compound, symmetry, theory, remark, result
Y2SnI8, C2/m, ML-r2SCAN+rVV10, -, conduction-band effective mass 0.94 mₑ
amorphous As47Ca23B16Zr14 oxide, -, ML-r2SCAN+rVV10, a learned potential made the glass, E 62 GPa